Estimated by a model fitted to DFT

Fd-3m YNi2(111) on Fd-3m LaPt2(111) by surrogate r²SCAN+rVV10 -> interfacial work of separation 3.2 J/m^2
P6/mmm YSi2(10-10) on P-3m1 CaMg2Bi2(0001) by surrogate r²SCAN+rVV10 (remark: this method failed a lab check: work of separation) -> interfacial work of separation 0.8 J/m^2
P63/mmc Sr(10-11) on I41/amd YSi2(001) by surrogate r²SCAN+rVV10 -> interfacial work of separation 1.8 J/m^2
I4_1/amd Sn (101) grown on I4_1/amd Mo2N (100) by surrogate r²SCAN+rVV10 -> interfacial work of separation 2.1 J/m^2
Pm-3m BaNbO3 (100) grown on P6_3/mmc C (0001) by surrogate r²SCAN+rVV10 -> interfacial work of separation 1 J/m^2
Fm-3m Ir (100) grown on I4/mcm CuAl2 (101) by surrogate r²SCAN+rVV10 -> interfacial work of separation 5.3 J/m^2
I4/mmm In (101) grown on Fddd TiGe2 (010) by surrogate r²SCAN+rVV10 -> interfacial work of separation 1.4 J/m^2
Pm-3m VIr3 (110) grown on I-42d MgSiAs2 (100) by surrogate r²SCAN+rVV10 (remark: this method failed a lab check: work of separation) -> interfacial work of separation 3 J/m^2
P-3m1 PdTe2 (0001) grown on P6/mmm TaB2 (0001) by surrogate r²SCAN+rVV10 -> interfacial work of separation 2.6 J/m^2
Fd-3m YPt2 (110) grown on Fd-3m HfMo2 (100) by surrogate r²SCAN+rVV10 -> interfacial work of separation 4.4 J/m^2
C2/c Bi2Ti4O11(20-1) on P63/mmc GaSe(0001) by surrogate r²SCAN+rVV10 -> interfacial work of separation 0.2 J/m^2
Pm-3m YPd3 (110) grown on P6_3/mmc SrIn2P2 (10-10) by surrogate r²SCAN+rVV10 (remark: this method failed a lab check: work of separation) -> interfacial work of separation 1.9 J/m^2
P6/mmm YB2 (10-10) grown on Pm-3m SrHg (110) by surrogate r²SCAN+rVV10 -> interfacial work of separation 2.6 J/m^2
P42/mnm MoO2(100) on Pnma Pd3B(110) by surrogate r²SCAN+rVV10 -> interfacial work of separation 1.6 J/m^2
W (110) on a Ta-terminated ε-Fe2N-type Ta2N (10−11) substrate by surrogate r²SCAN+rVV10 (remark: this method has passed no lab check, and failed one on pairs that react) -> interfacial work of separation 5.1 J/m^2
P212121 BaGeO3(001) on I-42d AgInSe2(110) by surrogate r²SCAN+rVV10 -> interfacial work of separation 0.4 J/m^2
P6/mmm SrPd5 (10-10) grown on I4_1/amd YSi2 (001) by surrogate r²SCAN+rVV10 -> interfacial work of separation 4.1 J/m^2
Pnma ZrGe (001) grown on P2_13 PtAl (111) by surrogate r²SCAN+rVV10 -> interfacial work of separation 3.3 J/m^2
P6_3/mmc Co (10-11) grown on R-3c Ga2O3 (10-11) by surrogate r²SCAN+rVV10 (remark: this method failed a lab check: work of separation) -> interfacial work of separation 2.2 J/m^2
C2/m MnPS3 (001) grown on Pmn2_1 Cu2ZnSiS4 (010) by surrogate r²SCAN+rVV10 -> interfacial work of separation 0.3 J/m^2
P63/mmc MnSb(10-10) on P63/mmc Be(10-11) by surrogate r²SCAN+rVV10 -> interfacial work of separation 2 J/m^2
P4_2/mnm SnO2 (110) grown on C2/m Sc2Si2O7 (110) by surrogate r²SCAN+rVV10 -> interfacial work of separation 0.9 J/m^2
P-3m1 SnSe2 (0001) grown on R3m Ga3PO7 (11-20) by surrogate r²SCAN+rVV10 -> interfacial work of separation 0.4 J/m^2
Sc (0001) on a C-terminated tungsten carbide-type WC (0001) substrate by surrogate r²SCAN+rVV10 (remark: this method has passed no lab check, and failed one on pairs that react) -> interfacial work of separation 7.8 J/m^2